Estimated by a model fitted to DFT

With ML-r²SCAN+rVV10, we obtain for P-43n Ag3PO4(100) on C2/c Li3TaO4(001) a work of separation of 1.2 J/m².
With ML-r²SCAN+rVV10, we obtain for B-ended aluminium diboride-type ScB2(0001) with a Pd(111) overlayer (remark: this method has passed no lab check, and failed one on pairs that react) a work of separation of 4.7 J/m².
Calculations on Ta2AlC(0001) deposited on VB(010) with ML-r²SCAN+rVV10 yield a work of separation of 6.2 J/m².
With ML-r²SCAN+rVV10, we obtain for Cu6Sn5(001) deposited on Cd(0001) a work of separation of 1.4 J/m².
Calculations on AuSn4(110) deposited on Zr2InN(0001) with ML-r²SCAN+rVV10 yield a work of separation of 3 J/m².
Calculations on P4/mmm TiAl(001) on P63mc CdS(11-20) with ML-r²SCAN+rVV10 (remark: this method failed a lab check: work of separation) yield a work of separation of 2.7 J/m².
With ML-r²SCAN+rVV10, we obtain for orthorhombic perovskite-type LaGaO3(010) with a Ce(111) overlayer (remark: this method failed a lab check: a work of adhesion's change between two substrates) a work of separation of 3.9 J/m².
Calculations on KAuO2(010) deposited on CsCl(100) with ML-r²SCAN+rVV10 yield a work of separation of 0.4 J/m².
Calculations on Ga2O3(11−20) (corundum type) with a Ca(001) overlayer with ML-r²SCAN+rVV10 (remark: this method failed a lab check: a work of adhesion's change between two substrates) yield a work of separation of 2.5 J/m².
Calculations on TiW(110) [bcc (110)] deposited on YNi2(111) with ML-r²SCAN+rVV10 yield a work of separation of 3.4 J/m².
Calculations on Nb3Ge(100) deposited on MoN(10-10) with ML-r²SCAN+rVV10 yield a work of separation of 3.5 J/m².
Calculations on Mo5Si3(110) deposited on CsCl(110) with ML-r²SCAN+rVV10 (remark: this method failed a lab check: work of separation) yield a work of separation of 0.6 J/m².
Calculations on Ta(100) deposited on Sn(110) with ML-r²SCAN+rVV10 yield a work of separation of 3.2 J/m².
With ML-r²SCAN+rVV10, we obtain for I4/mmm Ba2ZrO4(001) on Pnma BaCl2(100) a work of separation of 0.3 J/m².
With ML-r²SCAN+rVV10, we obtain for ZnSe(110) deposited on K3Bi(10-10) a work of separation of 0.5 J/m².
With ML-r²SCAN+rVV10, we obtain for AlN(11-20) deposited on CuCl(110) a work of separation of 1.1 J/m².
Calculations on fluorite-type ThO2(111) with a Cu(001) overlayer with ML-r²SCAN+rVV10 (remark: this method failed a lab check: a work of adhesion's change between two substrates) yield a work of separation of 1 J/m².
With ML-r²SCAN+rVV10, we obtain for Pm(0001) deposited on Si2N2O(100) (remark: this method failed a lab check: work of separation) a work of separation of 3.2 J/m².
Calculations on B-ended aluminium diboride-type MgB2(10−14) with a Sr(001) overlayer with ML-r²SCAN+rVV10 (remark: this method has passed no lab check, and failed one on pairs that react) yield a work of separation of 1.7 J/m².
With ML-r²SCAN+rVV10, we obtain for Ti3Al(0001) deposited on MgMoN2(0001) (remark: this method failed a lab check: work of separation) a work of separation of 2.2 J/m².
With ML-r²SCAN+rVV10, we obtain for R-3 MgPdF6(01-12) on R-3m MgB9N(0001) a work of separation of 3.7 J/m².
Calculations on TaGe2(10-10) deposited on TbHg(100) with ML-r²SCAN+rVV10 yield a work of separation of 3.1 J/m².
Calculations on ScAl3(110) deposited on TaB2(0001) with ML-r²SCAN+rVV10 yield a work of separation of 3.6 J/m².
With ML-r²SCAN+rVV10, we obtain for CaAg(001) deposited on MgS(100) (remark: this method failed a lab check: work of separation) a work of separation of 0.8 J/m².
Calculations on Pnma Ir2Si(001) on F-43m CuCl(100) with ML-r²SCAN+rVV10 (remark: this method failed a lab check: work of separation) yield a work of separation of 1.4 J/m².
With ML-r²SCAN+rVV10, we obtain for Ag2SO4(011) deposited on KTaO3(110) a work of separation of 1 J/m².
With ML-r²SCAN+rVV10, we obtain for ScNi2(100) deposited on WS2(0001) (remark: this method failed a lab check: work of separation) a work of separation of 1.4 J/m².
With ML-r²SCAN+rVV10, we obtain for Ag3Sn(021) deposited on Zr(10-11) a work of separation of 2.8 J/m².
Calculations on MgGeO3(110) deposited on Sm2O2Te(103) with ML-r²SCAN+rVV10 yield a work of separation of 1.1 J/m².
With ML-r²SCAN+rVV10, we obtain for Mo3Ga(110) deposited on ScNi2(110) a work of separation of 5.7 J/m².
Calculations on WSi2(110) deposited on cubic GaN(110) with ML-r²SCAN+rVV10 (remark: this method failed a lab check: work of separation) yield a work of separation of 2.3 J/m².
Calculations on R-3m Y2C(0001) on R-3m AgInO2(01-12) with ML-r²SCAN+rVV10 (remark: this method failed a lab check: work of separation) yield a work of separation of 3.7 J/m².